Estimated by a model fitted to DFT

{"formula": "α-quartz GeO2", "sg": "P3121", "case": "extra Cr atom between lattice sites adjacent to Be occupying one Ge site", "xc": "ML-HSE06", "binding energy (attraction positive) for Be_Ge(0) + Cr_i(+2) → Be_Ge–Cr_i(+2) [eV]": 1.82}
{"formula": "4H-SiC", "case": "B at a site normally held by Si and the N interstitial side by side", "xc": "surrogate HSE06", "remark": "shallow levels aren't counted", "+2/+1 charge-state transition energy above the VBM [eV]": 0.27}
{"formula": "silicon", "case": "S on Si's site next to interstitial Cr", "xc": "ML-predicted HSE06", "binding energy of the 0 complex [eV]": 1.4}
{"formula": "monoclinic HfO2", "case": "Zr on Hf's site next to interstitial H", "xc": "ML-estimated HSE06", "remark": "shallow levels aren't counted", "thermodynamic charge transition level (+1/-1) from the valence band [eV]": 4}